Estimated by a model fitted to DFT

When a defect pair of Al at the Hf position and Na at the Hf position (AlHf–NaHf) in o-HfO2 (Pca2_1) is calculated with estimated HSE06, the E_bind (energy released on pairing) for (Al_Hf-Na_Hf)^{-} formed from Al_Hf^{0} + Na_Hf^{-} is 1.31 eV.